Surrogate-model predictions

According to ML-predicted DFT-HSE06, an arsenic-on-hafnium substitution next to a silicon-on-hafnium substitution (As_Hf–Si_Hf) in HfO2 in #29 (remark: shallow levels aren't counted) has a transition level below conduction band (-3/-5) of 0.7 eV.